compound & symmetry & system & method & remark & result \\
\hline
(170) orthorhombic copper selenate surface & No. 63 & from the bulk band edges & ML-HSE06 & - & valence band maximum below the vacuum level 9.20 eV \\
orthorhombic lead zirconate & No. 32 & - & ML-r²SCAN & - & shear modulus of elasticity 61 GPa \\
orthorhombic La$_{2}$Er$_{3}$TaO$_{10}$ & No. 20 & - & ML-r²SCAN & - & electronic dielectric constant 4.22 \\
Ga–Si–Sb–Se glass (10 at.% Ga, 9 at.% Si, 9 at.% Sb and 72 at.% Se) & - & - & ML-r2SCAN+D3 & a learned potential made the glass & estimated band gap (tail states excluded) 1.47 eV \\
BaMg(BO3)F & Cm & - & ML-r²SCAN & - & ε$_{s}$ 9.4 \\
HfSi$_{2}$(021)/CsICl$_{2}$(12$\bar{3}$2) & - & - & ML-r2SCAN+rVV10 & this method failed a lab check & interface separation energy 0.99 J/m^2 \\
rhombohedral silver aluminate & No. 166 & O monovacancy (VO) & ML-HSE06 & further charges may be stable & (+/0) CTL above the VBM 1.57 eV \\
(110) cubic LiHfCoSi surface & No. 216 & - & ML-r²SCAN & - & ΔE_N* (r2SCAN) -2.38 eV \\
cubic Ti$_{4}$Bi$_{3}$ & No. 220 & - & ML-r2SCAN+rVV10 & - & E$_{f}$ -0.20 eV atom⁻¹ \\
Ni2Ge & Pnma & - & ML-r²SCAN & - & electron-phonon resistivity at 300 K 21.1 μΩ cm \\
Ba₅AmAsI₁₀ & C2/m, #12 & - & ML-HSE06 & - & estimated energy gap 1.85 eV \\
V4Ge & C2/m & (40-1) surface & ML-r²SCAN & - & γ$_{surf}$ 2.30 J/m^2 \\
Bi(0001) coating on ZnGa$_{2}$O$_{4}$(001) & - & - & ML-r2SCAN+rVV10 & this method failed a lab check & work of interfacial separation per unit area 0.49 J/m^2 \\
CsTiTlNiO6 & P1 & - & ML-r2SCAN+U & - & effective mass (holes) 7.1 m_e \\
amorphous SiO$_{2}$/HfO$_{2}$ interface modified by an oxide layer of 50 at.% Ga and 50 at.% Sc on a cation basis & - & - & ML-r²SCAN & a learned potential made the glass; this method failed a lab check; the HfO2 is largely crystalline & ΔV$_{T}$ -0.034 V \\
(11$\bar{2}$3) rhombohedral Co$_{4}$InGe$_{3}$ surface & No. 146 & - & ML-r²SCAN & - & γ$_{surf}$ 1.24 J/m^2 \\